Predictions of a model fitted to DFT.

an ML model of the study of adsorption in HSE06 (starting from r2SCAN+rVV10's structures) run on (001) Hf₃Te₂ surface (space group I4/mmm, no. 139) finished: O adsorption energy (HSE06) = 1.69 eV
an ML model of the study of a defect (r2SCAN+rVV10, against HSE06's band edges) run on AgGaTeO (space group Cc, no. 9), Sb replacing O (remark: further charges may be stable) finished: defect formation energy (DFE) with EF at the center of the band gap, under defect-favoring growth conditions = 2.35 eV